Machine-learning estimates, not calculations

Compound & Space group & System & Method & Result \\
\hline
hexagonal BN & - & Cl at an interstitial site adjacent to the B vacancy & estimated HSE06 & binding energy at E_F = the conduction band's bottom 2.51 eV \\
beta-Si3N4 & P63/m & complex of a sodium interstitial and an oxygen interstitial & ML-predicted HSE06 & binding energy of the pair in charge state +1 0.55 eV \\
diamond (C) & - & Ge on C's site next to Sb on C's site & ML-predicted HSE06 & pair binding energy for a Fermi level at mid-gap -2.87 eV \\
diamond cubic Si & - & extra Cu atom between lattice sites as a nearest neighbour of Pt at a site normally held by Si & surrogate HSE06 & charge-neutral pair binding energy 1.04 eV \\
wurtzite AlN & - & As on Al's site next to interstitial N & estimated HSE06 & binding energy (positive if they attract) (As_Al(-2) + N_i(-1) → As_Al–N_i(-3)) 1.39 eV \\
wurtzite ZnO & P63mc & F on the O sublattice with Zr at a site normally held by Zn as its nearest neighbour & ML-estimated HSE06 & fixed-charge binding energy (q = +3) -1.17 eV \\
germanium & - & Pd on Ge's site next to interstitial Ni & ML-predicted HSE06 & binding energy (positive if they attract) (Pd_Ge(0) + Ni_i(0) → Pd_Ge–Ni_i(0)) 0.51 eV \\
HfZrO4 & Pc & Sc on the Hf sublattice with substitutional Y on the Zr site as its nearest neighbour, an ordered alloy & ML-predicted HSE06 & binding energy associated with Sc_Hf(+1) + Y_Zr(0) → Sc_Hf–Y_Zr(+1) 0.93 eV \\
alpha-quartz silicon(IV) oxide & P3$_{2}$21, #154 & complex formed by a vanadium interstitial and a S dopant on an O site & ML-predicted HSE & binding energy for S$_{\mathrm{O}}^{0}$ + vanadium$_{\mathrm{i}}^{-}$ -> (S$_{\mathrm{O}}$–vanadium$_{\mathrm{i}}$)$^{-}$ (energy cost of separating the pair) 0.82 eV \\
monoclinic HfO2 & P21/c & Cu interstitial and one P atom in place of a host O atom on neighbouring sites & ML-HSE06 & binding energy (positive if they attract) (P_O(+5) + Cu_i(+3) → P_O–Cu_i(+8)) -1.21 eV \\
SiGe, ordered as zinc blende (the real alloy is random) & - & As on Si's site next to interstitial Be & ML-HSE06 & neutral complex dissociation energy 0.16 eV \\
α-Al2O3 & - & As-on-O substitution with a vacancy left by a missing O atom as its nearest neighbour & ML-estimated HSE06 & binding energy at E_F = the valence band's top -1.99 eV \\
zinc-blende InP & - & Li occupying one In site and P occupying one In site side by side & ML-estimated HSE06 & binding energy (positive if they attract) (between neutral defects) 2.83 eV \\
monoclinic ZrO2 & - & complex of Si in place of one Zr atom and an extra, interstitial C atom & ML-HSE06 & equilibrium binding energy at mid-gap 2.04 eV \\
beta-Ga2O3 & C2/m & first-neighbour pair formed by the Ti-on-Ga substitution and substitutional Re on the Ga site & ML-estimated HSE06 & binding energy (Fermi level at the host's own trapped hole's level) -1.8 eV \\
zinc-blende GaP & - & Al on Ga's site next to Ta on Ga's site & ML-HSE06 & complex binding energy for total charge 0 0.07 eV \\
rutile GeO2 & - & O at an interstitial site directly beside an empty Ge lattice site & surrogate HSE06 & binding energy (positive if they attract) (v_Ge(0) + O_i(+1) + h⁺ → v_Ge–O_i(+2)) 3.06 eV \\
3C-SiC & F-43m & 1NN complex of Au occupying one C site with the B_C substitutional defect & surrogate HSE06 & reaction energy gain for Au_C(0) + B_C(-1) → Au_C–B_C(-1) 0.68 eV \\
crystalline InGaZnO4, with Ga and Zn ordered in rows & - & extra, interstitial O atom beside Si at an O site & ML-predicted HSE06 & binding energy (positive if they attract) (Si_O(+2) + O_i(0) → Si_O–O_i(+2)) 2.66 eV \\
tetragonal rutile SnO2 & - & Sr atom occupying a Sn site next to Y substituting for Sn & estimated HSE06 & binding energy (positive if they attract) (Sr_Sn(0) + Y_Sn(0) → Sr_Sn–Y_Sn(0)) 1.13 eV \\
cubic Y2O3 & - & Y vacancy next to a Co interstitial & ML-predicted HSE06 & pair binding energy (v_Y(-3) + Co_i(0) → v_Y–Co_i(-3)) 1.02 eV \\
bixbyite Sc2O3 & - & Fe_i defect directly beside W on the Sc sublattice & ML-HSE06 & Fermi-level-dependent binding energy at mid-gap 0.05 eV \\
wurtzite GaN & - & Mn at an interstitial site and a single O atom replacing N side by side & ML-estimated HSE06 & binding energy (attraction positive) for O_N(+1) + Mn_i(+1) → O_N–Mn_i(+2) -0.57 eV \\
wurtzite BeO & P63mc & nearest-neighbor pair of an oxygen interstitial and substitutional nitrogen on the oxygen sublattice & ML-predicted HSE06 & association energy for N_O(-1) + O_i(0) → N_O–O_i(-1) 1.23 eV \\